# Approximate values from a learned model for possibly hypothetical materials (not first-principles results)

## Bi(0001) on PtSi(111) (MnP structure)
ML-r2SCAN+rVV10 results
remark: this method failed a lab check
contact angle (CA): 0 °

## Pd(111)–Mo2N(100) interface
ML-r2SCAN+rVV10 results
remark: this method failed a lab check
contact angle (CA): 12 °

## Ni(111)–TaSi2(10−11) interface
ML-r2SCAN+rVV10 results
remark: this method failed a lab check
contact angle (CA): 44 °

## Al(001)–Ti-terminated Ti2AlN(0001) interface
ML-r2SCAN+rVV10 results
remark: this method failed a lab check
contact angle (CA): 0 °

## Zr(0001)–KCl(110) interface
ML-r2SCAN+rVV10 results
remark: this method failed a lab check
contact angle (CA): 132 °

## Ba(110) on ZnF2(100) (rutile structure)
ML-r2SCAN+rVV10 results
remark: this method failed a lab check
contact angle (CA): 11 °

## Sr(001)–ReB2(11−20) interface
ML-r2SCAN+rVV10 results
remark: this method failed a lab check
contact angle (CA): 0 °

## Ni(111)–Si-terminated W5Si3(110) interface
ML-r2SCAN+rVV10 results
remark: this method failed a lab check
contact angle (CA): 54 °